Surrogate-model predictions

[surrogate r2SCAN] Ge (Fd-3m), +2 state of mobile interstitial Fe, diamond-cubic: migration barrier = 0.42 eV
[surrogate r2SCAN] YF3 (Pnma), interstitial Cu atoms [+2], orthorhombic: long-range migration barrier = 1.54 eV
[ML-r2SCAN] CdTe, Ti on interstitial sites, q = +2, zinc-blende: energy barrier for diffusion (excluding formation) = 0.98 eV
[surrogate r2SCAN] SiO2 (P3221), Au migration by the interstitial mechanism, α-quartz, charge 0: migration barrier = 0.29 eV
[ML-predicted HSE06] fluorite CaF2, -1 state of Cl_F bound to a nearest-neighbour F vacancy: energy barrier for diffusion (excluding formation) = 2.76 eV
[estimated HSE06] LiTaO3, Pt interstitial carrying total charge +2, rhombohedral: rate-limiting migration barrier = 2.02 eV
[ML-r2SCAN] SnO, diffusing Ta interstitials carrying total charge +4, tetragonal: activation energy for migration = 1.26 eV
[ML-predicted r2SCAN] Sc2O3 (Ia-3), vacancy-mediated boron diffusion, bixbyite, on Sc's site, paired with a vacancy of Sc, charge -3: long-range migration barrier = 2.14 eV
[ML-r2SCAN] ZrO2 (P42/nmc), interstitial Co atom carrying total charge +2, tetragonal: migration barrier = 2.31 eV
[surrogate r2SCAN] HfZrO4 (Pc), interstitial Cu diffusion, ordered ferroelectric, charge 0: migration barrier = 1.25 eV
[ML-predicted r2SCAN] ZnO (P63mc), vacancy-mediated carbon diffusion, wurtzite, on Zn's site, paired with a vacancy of Zn, charge 0: migration barrier = 2.72 eV
[surrogate HSE06 hybrid DFT] 3C-SiC, Si-vacancy-assisted migration of Si-site vanadium, 1- charge state: migration barrier = 4.92 eV
[ML-predicted r2SCAN] SnO2, mobile interstitial C carrying total charge +2, rutile: migration barrier = 1.36 eV
[estimated r2SCAN] wurtzite AlN, diffusing P interstitials with charge +5: migration energy = 2.97 eV
[ML-estimated HSE06] SiGe, ordered as zinc blende (the real alloy is random), Cr on interstitial sites carrying total charge 0: migration barrier = 0.85 eV
[ML-predicted r2SCAN] HfO2, Cd_Hf–V_Hf complex in charge state -6, monoclinic: migration barrier = 2.39 eV
[estimated HSE06] zinc-blende ZnS, mobile interstitial Co carrying total charge 0: kinetic barrier to long-range diffusion = 0.46 eV
[ML-estimated r2SCAN] zinc-blende GaSb, Sc interstitial in the +1 charge state: migration enthalpy = 1.18 eV
[ML-r2SCAN] ZnSe (F-43m), Sn on the Zn site paired with a Zn vacancy in charge state -2, zinc-blende: migration barrier = 1.58 eV
[ML-estimated r2SCAN] In2O3 (Ia-3), C migration by the interstitial mechanism, bixbyite, charge 0: migration enthalpy = 2.18 eV
[ML-r2SCAN] La2O3 (P-3m1), Br migration by the interstitial mechanism, hexagonal, charge -1: migration barrier = 0.9 eV
[ML-estimated r2SCAN] cubic BN, Be_B with a neighbouring V_B in the -4 charge state: hopping barrier for long-range diffusion = 2.99 eV
[ML-estimated HSE06] rhombohedral LaAlO3, Ga in interstitial configuration in the +3 charge state: migration barrier = 0.82 eV
[ML-predicted r2SCAN] CoSi2 (Fm-3m), Zn migration by the vacancy mechanism, fluorite-type, on Si's site, paired with a vacancy of Si: hopping barrier for long-range diffusion = 1.92 eV